Estimates from a network trained on simulations for real and hypothetical materials.

ML-GW (G0W0 from r2SCAN) gives CaAl<sub>2</sub>I<sub>8</sub> (space group C2/m, No. 12) an estimated band gap of 5.32 eV. ML-HSE06 predicts that non-crystalline Sb<sub>44</sub>Si<sub>16</sub>S<sub>24</sub>Te<sub>16</sub> (remark: a learned potential made the glass) has an estimated band gap E<sub>g</sub> excluding band-tail states of 1.60 eV. ML-r2SCAN+rVV10 with HSE06 band edges predicts that the Zn (0001)/litharge-type PbO (001) interface has a Schottky barrier Φ<sub>n</sub> of 0.92 eV. ML-RPBE predicts that the (210) surface of Si2Ag2Sn2HgS10 (space group Pc) has a RPBE adsorption energy of N<sub>2</sub> of 1.48 eV. ML-r2SCAN+rVV10 predicts that Tl<sub>8</sub>BiInTe<sub>6</sub> (space group I4/m, No. 87) has an estimated band gap of 0.15 eV. ML-r²SCAN predicts that the (001) surface of CsHoZnSe3 (space group Cmcm) (remark: 4f levels left out) has an E<sub>vac</sub> − E<sub>VBM</sub> of 4.82 eV. ML-r²SCAN predicts that amorphous Zr38Se62 (remark: a learned potential made the glass) has a static k value of 21.6. ML-r2SCAN with HSE06 band edges predicts that Co on Y's site in Ba2Y2O5 (space group C2/m) (remark: further charges may be stable) has a trap level E<sub>t</sub> − E<sub>v</sub> (0/-) of 2.27 eV. an ML model of a dielectric-dependent hybrid + SOC predicts that the β-In<sub>0.5</sub>Ga<sub>1.5</sub>O<sub>3</sub>–β-Al<sub>1.5</sub>In<sub>0.25</sub>Ga<sub>0.25</sub>O<sub>3</sub> heterointerface, coherently strained to (010)-oriented β-Ga<sub>2</sub>O<sub>3</sub> (remark: this method failed a lab check) has a band offset CBM(β-Al<sub>1.5</sub>In<sub>0.25</sub>Ga<sub>0.25</sub>O<sub>3</sub>) − CBM(β-In<sub>0.5</sub>Ga<sub>1.5</sub>O<sub>3</sub>) of 1.48 eV. ML-r²SCAN gives RbHf2Zr3N3 (space group P-3m1) a modulus of rigidity of 53 GPa. ML-r2SCAN+D3 predicts that non-crystalline Ge<sub>21</sub>Sb<sub>18</sub>Se<sub>41</sub>S<sub>20</sub> (remark: a learned potential made the glass) has a formation energy per atom (ΔE<sub>f</sub>) of -0.20 eV/atom. ML-r2SCAN with HSE06 band edges gives a film of VIr on InGaAs<sub>2</sub> (001) (remark: this method failed a lab check) a Schottky barrier Φ<sub>n</sub> of -0.03 eV.